1. a-SiO2/(Yb,Nb)O_x/a-HfO2 (Yb:Nb = 75:25 in the interlayer): ML-r²SCAN (remark: a learned potential made the glass; this method failed a lab check; the HfO2 is largely crystalline) Vth change -0.135 V
2. PtTe2/InAlP2(110) stack: ML-r²SCAN interface energy 0.57 J m⁻²